# Surrogate-model predictions for known or invented materials (not calculations)

ML-DFT (r2SCAN) predicts that largely disordered Sr3Ag on amorphous Al2O3 (remark: a learned potential made the glass) has an unrelaxed work of separation of 2.79 J/m^2. ML-r²SCAN+U+rVV10, with HSE06's ε∞ gives monoclinic Cs2Sr4TiMo3W2O19 in P2/m a static relative permittivity of 31.9.